Output of a DFT surrogate for real and hypothetical materials (not simulated directly):

Task: estimate the ML-HSE06 hybrid DFT result for Al₄V₂O₁₁ (aluminum vanadium oxide) (P1̄).
Answer: electronic permittivity 3.38